Rough figures, taken from calculations and perturbed at random.

Applied to the Al0.125Ga0.875P0.625Sb0.375/GaAs heterojunction, strained to GaAs (001), approximate HSE06+SOC gives the valence band offset E_v(Al0.125Ga0.875P0.625Sb0.375) − E_v(GaAs) as 0.3 eV.
Next is interfacial Br_i in Si0.5Ge0.5/Si(110) (1.19×10¹⁴/cm²) (remark: another sort of site lies lower; the alloy is an ordered stand-in), where approximate hybrid DFT (HSE06) puts the partitioning energy (bulk Si0.5Ge0.5 minus bulk Si) at -0.3 eV.
Based on approximate hybrid DFT (HSE06), the transition level ε(0/1-) measured down from the CBM for Al at the Ti position (Al_Ti) in rutile TiO2 (remark: sensitive to the host's soft mode) is estimated at about 3.58 eV.
The approximate hybrid DFT (HSE06) number for the E(impurity at interface) − E(impurity in bulk Ge) of Zn_Ge or Zn_Si at the Ge/Si(110) interface (1.59×10¹⁴/cm²) is about 0.16 eV.
When N at the O position (N_O) in monoclinic ZrO2 (P21/c, #14) is treated with approximate hybrid DFT (HSE06), the metastable transition level ε(4+/3+) measured down from the CBM is about 4.07 eV.
The entry for monolayer W0.75Mo0.25Te2 stacked on monolayer Bi2Se3 (remark: unreliable, as it has next to no gap) records the approximate r2SCAN+rVV10 with HSE06 band edges conduction band offset E_c(Mo0.25W0.75Te2) − E_c(Bi2Se3) as 1.9 eV.
The value we adopt for the approximate hybrid DFT (HSE06) transition level ε(0/1-) measured from the VBM of the F-Y pair (F_O–Y_Zr) in monoclinic ZrO2 (P21/c, #14) is about 4.99 eV.
For the Cl-Sr pair (Cl_O–Sr_Zr) in monoclinic ZrO2 (P21/c, #14), the association energy (E_F at the CBM, energy released on pairing) expected from approximate hybrid DFT (HSE06) is about 0.57 eV.
In approximate r2SCAN+rVV10, the unrelaxed interfacial cleavage energy associated with monolayer ZrS3 on NbC(100) is 0.5 J m⁻².
Turning to migration of the Ta_W–V_W pair in bcc W, the approximate DFT (r2SCAN) E_mig for 3D diffusion amounts to 1.81 eV.
[approximate DFT (r2SCAN)] The energy of the highest saddle point for an impurity jump for Sn migration by the vacancy mechanism in La2O3 (P-3m1, hexagonal, on La's site, paired with a vacancy of La, charge -2) is about 1.2 eV.
The metastable transition level ε(0/1-) measured from the VBM that approximate hybrid DFT (HSE06) assigns to the Sn-K pair (Sn_Si–K_i) in alpha-quartz SiO2 (P3221, #154) (remark: the host may rearrange around Sn_Si–K_i(0); the host may rearrange around Sn_Si–K_i(-1)) is about 4.11 eV.
